Approximate values from a learned model:

We ran ML-r2SCAN+rVV10 on amorphous Si59Zr41 oxide (remark: a learned potential made the glass) and found that its E is 79 GPa.